We used a machine-learned model to estimate what the named method would give for every value below; these are not calculations or measurements. Some random noise has been added.

The neutral-state binding energy obtained with estimated HSE06 for the Fe_Si substitutional defect immediately neighbouring the As-on-Ge substitution in SiGe, ordered as zinc blende (the real alloy is random) is 2.0 eV.
Estimated bulk-to-interface segregation energy for one H atom in an interstitial position at the junction of ZrC and SiGe(001) (remark: an idealized interface) (estimated r2SCAN): -1.2 eV.
System: a vacant Zn site and the Sn_Zn substitutional defect in adjacent positions in the ZnSe (F-43m) lattice; functional: estimated HSE06; neutral binding energy (referenced to the two isolated neutral defects, positive if pairing is favoured): 3.4 eV.
For an extra B atom between lattice sites and P substituting for Hf in adjacent positions in the HfZrO4 (Pc) lattice, the binding energy (neutral pair relative to its separate neutral parts, positive if bound) expected from estimated HSE06 is about 3.4 eV.
The estimated HSE06 result for the pair dissociation energy (energy needed to split the neutral pair into isolated neutral defects) of an interstitial Mo atom with the Zn_Ge substitutional defect as its nearest neighbour in Ge (Fd-3m) is about 1.70 eV.
We consider Cr substituting for Ge in the first coordination shell of substitutional Sn on the Si site in SiGe, ordered as zinc blende (the real alloy is random) (remark: all defects neutral), for which the estimated HSE06 pairwise binding energy is 0.6 eV.
Entry for the first-neighbour pair formed by a single H interstitial and one Al atom in an interstitial position in diamond: estimated HSE06 pair stabilization energy (energy saved by combining two neutral defects into a neutral complex) = 3.5 eV.
The table lists the estimated r2SCAN segregation energy (energy change on moving the dopant from inside the semiconductor to its most stable interface site) for Ni2Ge (Co2Si type) on Si(110) with B at a site normally held by Si at the interface (remark: an idealized interface) as -0.15 eV.
As for a single Cl interstitial adjacent to Cl at an interstitial site in Y2O3 (Ia-3), the neutral complex binding energy with estimated HSE06 comes out at 0.8 eV.
The estimated r2SCAN prediction for the segregation energy (negative when the best interface site is more stable than a site inside the semiconductor) of a substitutional Sb atom at the SiGe(001) face beneath a layer of Tm (remark: an idealized interface) is about -1.45 eV.
What does estimated HSE06 give for the association energy (energy released on pairing, with all species neutral) of Hf at an interstitial site immediately neighbouring interstitial Hf in Si (Fd-3m)? 1.45 eV.
System: Ge (Fd-3m) containing Al at an interstitial site attached to the dopant-decorated vacancy SnV (remark: all defects neutral); functional: estimated HSE06; interstitial trapping energy: about 4.6 eV.
Method: estimated HSE06; property: neutral complex binding energy; structure: Ti at an interstitial site as a nearest neighbour of one Ge atom in place of a host Al atom in wurtzite AlN; value: 0.2 eV.
For the nearest-neighbour configuration of one S atom in an interstitial position and Ta on the Al sublattice in LaAlO3, we find the estimated HSE06 binding energy (separated minus paired, all defects neutral) to be 4.06 eV.
Result for Re(0001) deposited over P at an areal density of 11.1 nm^-2 on HfO2(101) (tetragonal zirconia structure) (remark: this method failed a lab check: a work of adhesion's change between two substrates), estimated r2SCAN+rVV10 level, impurity-modified work of separation: 1.1 J/m2.
The estimated r2SCAN result for the interface segregation energy (referenced to the dopant inside the semiconductor, negative if the best interface site attracts it) of a single Mn interstitial at the boundary between Si(111) and a film of Cr (bcc) (remark: an idealized interface) is -2.9 eV.
Entry for silicon containing one Ga atom in place of a host Si atom and Br substituting for Si as nearest neighbours: estimated HSE06 complex binding energy (sum of the two neutral formation energies minus that of the neutral pair) = about 2.0 eV.
Method: estimated r2SCAN+rVV10; property: work of separation; structure: V(110) deposited over 5.7 atoms/nm² of C on LiTaO3(10-10) (lithium niobate structure) (remark: this method failed a lab check: a work of adhesion's change between two substrates); value: 1.47 J/m2.
